ML-r²SCAN+rVV10 predicts that NaCu3S3 (sodium copper sulfide) [P-31m] has an ε_2^inter(0.5 eV) of 18.2.

ML-r2SCAN meta-GGA gives Sr2Rh4PtFe3 intermetallic [P-4m2] a figure of merit ρλ along the optimal transport axis of 17.7 ×10⁻¹⁶ Ω m².

ML-r²SCAN+rVV10 with HSE06 band edges gives Nb on Mo's site in WMoSe4 [P-6m2] (in the growth that favours it most) (remark: further charges may be stable) a formation energy at the VBM for charge state -1 of 0.37 eV.

ML-r²SCAN+U predicts that CuMgCoF4 [Imma] has a Debye characteristic temperature of 345 K.

ML-r2SCAN meta-GGA predicts that Sr2Au4Ge3Sn [P-4m2] has an ε_2^inter(1.25 eV) of 19.4.

ML-r²SCAN+U predicts that Ca4V4Cr2O17 (calcium vanadium chromium oxide) [P21/c] has a largest magnetic moment from the spin density integrated over an atomic sphere of 2.38 Bohr magnetons.

ML-r2SCAN meta-GGA predicts that Sr2Nd5O9 [P4/mmm] has a ρ_calc of 6.20 g/cc.

ML-r²SCAN shifted to the HSE06 gap gives Rb5Tc2O6 (rubidium technetium oxide) [C2/c] a refractive index along the c axis at 589 nm of 1.90.

ML-r²SCAN+rVV10 gives Ba2RhGa intermetallic [R3m] a Poisson's coefficient ν of 0.394.

ML-r²SCAN+rVV10 shifted to the HSE06 gap gives TcBe6F16 (technetium beryllium fluoride) [C2/c] a n(0) of 1.412.

ML-r2SCAN meta-GGA predicts that NaHo(SeO3)2 [Pbam] (remark: 4f levels left out) has a bandgap pressure coefficient α_P of -37 meV/GPa.

ML-r²SCAN+rVV10 predicts that C7H5Cl5OHf [P-1] has an energy difference between the first and second conduction bands of 0.03 eV.